These notes report only estimates from a machine-learned model of what the named methods would give, not calculations or measurements. Some random noise has been added.

With the surrogate r2SCAN functional, the dopant segregation energy (positive if the dopant prefers the semiconductor interior to every interface site) for one Pd atom in an interstitial position at the interface that SiGe(110) forms with IrGe (MnP type) (remark: an idealized interface) works out to about -1.23 eV.
In surrogate r2SCAN, the best-site segregation energy associated with the W/Si(001) heterointerface hosting one As atom in place of a host Si atom (remark: an idealized interface) is -0.9 eV.
With exchange and correlation described by surrogate r2SCAN, the segregation energy (dopant energy at the best interface site minus that inside the semiconductor) for an extra Ti atom between lattice sites at the interface between Sc5Sn3 and Si(001) (remark: an idealized interface) is -1.3 eV.
For the Y (hcp)/Ge(111) interface with Be on a host lattice site (remark: an idealized interface), the segregation energy per atom (most stable interface position minus a position inside the semiconductor) at the surrogate r2SCAN level of theory is -1.02 eV.
Q: What is the surrogate r2SCAN segregation energy (final minus initial energy as the dopant leaves the semiconductor interior for the best interface site) for an interface between Na (bcc) and Si(001) containing a substitutional Te atom (remark: an idealized interface)? A: -3.5 eV.
What does surrogate r2SCAN give for the best-site segregation energy of Mg on a host lattice site at the interface of ZrNi2Si2 (relaxed from COD 1530965) on Si(001) (remark: an idealized interface)? -2.8 eV.
Note on an extra Li atom between lattice sites placed at the Y3Si5-on-Ge(001) interface (remark: an idealized interface): bulk-to-interface segregation energy with surrogate r2SCAN is about -0.9 eV.
The table lists the surrogate r2SCAN segregation energy per dopant atom for substitutional Zn located at the Si(001)/PtGe boundary (remark: an idealized interface) as -2.0 eV.
As for an interstitial Zr atom at the plane of contact between ScAs and Si(001) (remark: an idealized interface), the solute segregation energy (energy with the dopant at its preferred interface site less that with it in the semiconductor) with surrogate r2SCAN comes out at -1.3 eV.
[surrogate r2SCAN] The interface segregation energy (lowest-energy interface site minus semiconductor bulk site) for the S-on-Si substitution at the boundary between Si(110) and a film of Hf2Cu (remark: an idealized interface) is -3.4 eV.
The surrogate r2SCAN value of the dopant segregation energy (best interface site relative to the semiconductor interior, negative if the interface is preferred) for an interstitial Pt atom at the plane of contact between LaB6 and Si(001) (remark: an idealized interface) is about -2.5 eV.
Applied to the Sn-on-Si substitution placed at the NiGa-on-SiGe(001) interface (remark: an idealized interface), surrogate r2SCAN gives the interfacial dopant segregation energy as 0.15 eV.
The surrogate r2SCAN interface segregation energy (lowest-energy interface site minus semiconductor bulk site) for an extra Ni atom between lattice sites at an interface site in the Cr/Ge(001) stack (remark: an idealized interface) is -2.30 eV.
